Estimated by a model fitted to DFT

Formula & Symmetry & Case & Theory & Remark & Transition level above valence band (+4/+2) [eV] \\
\hline
orthorhombic HfO$_2$ (hafnium(IV) oxide) & Pca2$_1$ & defect pair of a vanadium interstitial and N on the O site & ML-predicted HSE & shallow levels aren't counted & 1.24 \\